formula  symmetry  functional  static dielectric constant
MnFe2CuO6  P21/c  ML-r2SCAN+U and HSE06  19
YInN2  R-3m, No. 166  ML-r2SCAN  37
ZnSnTeO6  P321, No. 150  ML-r2SCAN  12
FrRaHgSb  P63/m, No. 176  ML-r2SCAN  17
Cu3TaTe4  Pbca, No. 61  ML-r2SCAN  9
Fr3CsBr4O12  P1, No. 1  ML-r2SCAN  6.5
Cd3S2Cl2  I213  ML-r2SCAN and r2SCAN+rVV10  12
KMnSi14As11  P21/m  ML-r2SCAN and r2SCAN+rVV10  11
Hg2VF9  P-3m1, No. 164  ML-r2SCAN+U and HSE06  10
Sr2Nb2O7  Ima2, No. 46  ML-r2SCAN  66
NiTiO3  R-3, No. 148  ML-r2SCAN  19
CrVTeO6  P42nm, No. 102  ML-r2SCAN+U and HSE06  14
Cu2Sc2Se3S  C2, No. 5  ML-r2SCAN  13
La2SeO6  I41/acd, No. 142  ML-r2SCAN  14
Sr8CrSn7O24  P-1  ML-r2SCAN and PBEsol+U  22
MgBe2(PO4)2  P21/c, No. 14  ML-r2SCANh  5.5